Surrogate-model predictions

surrogate r²SCAN+rVV10 predicts that cubic CdSe(100) with a thortveitite-type In₂Si₂O₇(110) overlayer has an interfacial work of separation of 0.64 J m⁻².